Formula & Symmetry & Case & Method & VBM depth below vacuum [eV] \\
\hline
tetragonal LiBeN & P4/nmm & (001) slab & ML-r2SCAN meta-GGA & 2.50 \\
CdZn2S3 & Cc & (010) surface & ML-r2SCAN+rVV10 & 6.32 \\
triclinic Cs$_{10}$Rb$_{2}$TiV$_{5}$Sn$_{3}$Te$_{4}$ & P-1 & (110) slab & ML-r2SCAN+rVV10 & 1.90 \\
orthorhombic YSb$_{3}$Se$_{6}$ & Pmn2$_{1}$ & (010) slab & ML-r2SCAN meta-GGA & 5.65 \\
monoclinic Tl$_{2}$Ge$_{2}$S$_{5}$ & C2/c & (100) slab & ML-r2SCAN+rVV10 & 5.94 \\
NaK3Ag2Sb2 & P-4m2 & (110) surface & ML-r2SCAN+rVV10 & 2.80 \\
triclinic Na$_{2}$W$_{4}$O$_{13}$ & P-1 & (100) slab & ML-r2SCAN meta-GGA & 7.07 \\
rhombohedral BaSrNBr & R-3m & (01-15) slab & ML-r2SCAN+rVV10 & 2.86 \\
monoclinic Sr$_{3}$Ca$_{7}$CeN$_{8}$ & Pc & (010) slab & ML-r2SCAN+rVV10 & 2.42 \\
GaInO3 & Pnnm & (110) surface & ML-r2SCAN+rVV10 & 6.76 \\
tetragonal Li$_{5}$AgSb$_{2}$ & I4$_{1}$/amd & (110) slab & ML-r2SCAN+rVV10 & 3.50 \\
triclinic C$_{16}$H$_{20}$FeLiN & P-1 & (131) slab & ML-r2SCAN+rVV10 & 4.56 \\
orthorhombic LiTiGeO$_{4}$ & Pnma & (010) slab & ML-r2SCAN meta-GGA & 4.07 \\
orthorhombic CeP$_{4}$S$_{12}$ & Pbcn & (121) slab & ML-r2SCAN meta-GGA & 6.53 \\
Na2MgSiO4 & Pc & (010) surface & ML-r2SCAN meta-GGA & 5.11 \\
Cs2Li2SiO4 & P-1 & (101) surface & ML-r2SCAN meta-GGA & 3.36 \\
TlFeO3 & P-31c & (0001) surface & ML-r2SCAN meta-GGA & 6.06 \\
triclinic Mg$_{3}$VCu$_{2}$Ag$_{2}$O$_{6}$ & P-1 & (-111) slab & ML-r2SCAN meta-GGA & 3.76 \\
monoclinic Na$_{2}$CaMo$_{2}$O$_{8}$ & C2/c & (001) slab & ML-r2SCAN meta-GGA & 7.44 \\
monoclinic PbRb$_{16}$Na$_{7}$S$_{16}$ & C2 & (10-1) slab & ML-r2SCAN meta-GGA & 3.13 \\
triclinic Y$_{8}$ScAl$_{7}$O$_{24}$ & P-1 & (-232) slab & ML-r2SCAN meta-GGA & 6.59 \\
tetragonal Sr$_{2}$CuFeN$_{2}$ & P4$_{2}$/mnm & (111) slab & ML-r2SCAN+rVV10 & 2.85 \\
YAgCuSiSe4 & I-4 & (100) surface & ML-r2SCAN+rVV10 & 5.00 \\
monoclinic Mn$_{4}$Ta$_{2}$O$_{9}$ & Cc & (101) slab & ML-r2SCAN+U & 5.26 \\